These calculated values have been blurred a little, so none is exact

α-aluminium oxide, complex of an Y-on-Al substitution and a vacancy on the Al sublattice (Y_{Al}–V_{Al})
functional: approximate hybrid DFT (HSE06)
remark: Y_Al–v_Al(+1) can rearrange into a lower defect; the host may rearrange around Y_Al–v_Al(+1); Y_Al–v_Al can rearrange into a lower defect
E(+1/0) - E_VBM: 1.15 eV

2H-aluminum nitride, aluminum–nitrogen divacancy (V_{Al}–V_{N})
functional: approximate hybrid DFT (HSE06)
E(-1/-2) - E_VBM: 2.52 eV

4H-silicon carbide [P63mc, hexagonal], complex of a Cl-on-C substitution and a N-on-C substitution (Cl_{C}–N_{C})
functional: approximate hybrid DFT (HSE06)
E(+3/+2) - E_VBM: 1.29 eV

wurtzite gallium(III) nitride [P63mc, hexagonal], complex of a Si-on-Ga substitution and a vacancy on the N sublattice (Si_{Ga}–V_{N})
functional: approximate hybrid DFT (HSE06)
E(+2/+1) - E_VBM: 1.87 eV